{"formula": "Ag1 Au1 K4(112)", "sg": "I422", "xc": "ML-GGA-PBEsol", "WF [eV]": 2.1}
{"formula": "Ba1 O8 P2 Sn1(11-2)", "sg": "C2/m", "case": "from the bulk band edges", "xc": "ML-HSE", "VBM depth below vacuum [eV]": 8.9}
{"formula": "melt-quenched amorphous Sn17Ge59Te15Se9 (at.%)", "xc": "ML-r²SCAN+rVV10", "remark": "a learned potential made the glass", "Young's modulus [GPa]": 50}
{"formula": "Sn1 Ti2 Zr1(001)", "sg": "Cmcm", "xc": "an ML model of the study of adsorption in HSE06+D4 (starting from r²SCAN's structures)", "adsorption energy of hydrogen from HSE06 with the D4 dispersion correction [eV]": -1.5}